Estimates, from a fitted model

compound | ML-estimated thermal conductivity [W/(cm K)]
rubidium strontium chloride RbSrCl3: 0.0129
niobium nickel telluride Nb3NiTe6: 0.0190
ruthenium nickel selenide Ru0.95Ni0.05Se1.95: 0.081
SrH2O2: 0.081
TbIO: 0.0286
GaGeAs3 (space group P-3, No. 147): 0.0361
Mg2Ge0.08Si0.92 (space group Fm-3m, No. 225): 0.0490
magnesium tungsten oxide Mg3W2O9: 0.0369
CeONbSe2: 0.0167
bismuth scandium selenide Bi1.99Sc0.01Se3: 0.0115
P2NiSe6: 0.0400
potassium magnesium indium selenide K2Mg3In4Se10: 0.0116
indium silicide InSi7: 0.167
zinc strontium gallium oxide ZnSrGa4O8: 0.0363
Tm0.0152Lu1.5048Nd0.14Al0.34O3: 0.0327
MnNb4 intermetallic: 0.297
K4TeO5: 0.0178
tungsten rhenium oxide W0.4Re0.6O2: 0.083
KSiTe3: 0.0081
Cd4ScB3O10: 0.0248
calcium europium manganese antimonide Ca3Eu4Mn2Sb6: 0.0165
potassium silver sulfide KAg3S2: 0.00470
Mn3Ge2Te6: 0.0160
Te0.97Ga2Se2.03 (space group F-43m, No. 216): 0.0210
Rb2CuAu3I8: 0.00300
Au2LaO4F: 0.0289
Mn1.6Ba0.4SiS4: 0.0122
KHC3.8Ca0.2O4F2: 0.0169
Fe2SiS5: 0.0350
Ca4ErBi3O10: 0.0132
sodium beryllium aluminum sulfide Na5BeAlS5: 0.0151
TiSbRh (space group F-43m, No. 216): 0.144